Compound	Symmetry	Case	Functional	Result
Sr3Mg4NbGe2Au5	P4/mmm	-	ML-DFT (r2SCAN)	elastic stiffness C11 102 GPa
orthorhombic BaSrV2O6	Cmc21, no. 36	(0 1 0) slab	ML-r²SCAN+U	mean of the two principal surface stresses (tension positive) 0.30 N/m
tetragonal Ni6InAs	P4/mmm, no. 123	-	ML-DFT (r2SCAN)	interband ε_2 at 1.25 eV 63
CoNi3Pd4Rh2	Cmme	-	ML-DFT (r2SCAN)	N(E_F) 0.92 per eV per atom